| Formula | Symmetry | Case | Functional | Remark | (+/0) charge transition level above the VBM [eV] |
|---|---|---|---|---|---|
| Zn3BeO4 (zinc beryllium oxide) | Pmn21, No. 31 | manganese substitutional on zinc (Mn_Zn) | ML-HSE06 | further charges may be stable | 1.1 |
| Mg2CdSe3 (magnesium cadmium selenide) | Cc, No. 9 | selenium interstitial (Se_i) | ML-r²SCAN+rVV10 with HSE06 band edges | further charges may be stable | 0.5 |
| MgTe | F-43m | interstitial Mg | ML-r²SCAN+rVV10 with HSE06 band edges | further charges may be stable | 2.8 |
| As2O7Pb2 | C2/m, No. 12 | vacant oxygen site (Va_O) | ML-HSE06 | further charges may be stable | 1.2 |
| HgZn2Se3 | Cc | interstitial H | ML-r²SCAN+rVV10 with HSE06 band edges | further charges may be stable | 1.4 |
| ZnCN2 | I-42d | Fe on Zn's site | ML-DD-RSH-CAM | further charges may be stable | 2.2 |
| As2S3 | P21/c, No. 14 | germanium substitutional on arsenic (Ge_As) | ML-DD-RSH-CAM | further charges may be stable | 1.2 |
| Ca3AlP3 | Pnma | Na on Ca's site | ML-r²SCAN with HSE06 band edges | further charges may be stable | 0.0 |
| GaAlF6 | R-3 | S on F's site | ML-r²SCAN with HSE06 band edges | further charges may be stable | 3.8 |
| BaGeTeO6 | P-6c2 | F on O's site | ML-HSE06 | further charges may be stable | 3.8 |
| GeO4Zn3 | Cm, No. 8 | germanium interstitial (Ge_i) | ML-HSE06 | further charges may be stable | 1.6 |
| Rb2AcUTe4 | P2/m | Hf on Ac's site | ML-r²SCAN+rVV10 with HSE06 band edges | further charges may be stable | 1.1 |